# Machine-learning estimates for materials that may not exist

ML-r2SCAN+rVV10 run on Y11InSn2As2N7 (R3m, No. 160) finished: optical reflectivity R at 650 nm = 42.1 %
ML-r²SCAN run on TiAuNbGa (Pmmm) finished: elastic modulus c13 = 123 GPa
ML-r²SCAN run on Nb4MnFe3 (P4/mmm) finished: longitudinal sound velocity = 5.79 km s⁻¹
ML-r²SCAN run on Sc3As4Bi4 (Immm, No. 71) finished: elastic modulus c13 = 40 GPa
ML-r2SCAN shifted to the HSE06 gap run on Sr2TlCu2GaO7 (Ima2) finished: ideal solar cell efficiency for a 0.5 μm thick absorber with direct absorption only = 6.9 %
ML-r2SCAN+U run on YFeInO4 (Cm) finished: highest magnetic moment on any atom = 3.47 μB
ML-r²SCAN run on ScPt7In2 (I4/mmm, No. 139) finished: optical reflectivity R at 550 nm = 61.9 %
ML-r²SCAN run on PrPtSn (Pnma, No. 62) finished: ε2^inter(5 eV) = 9.3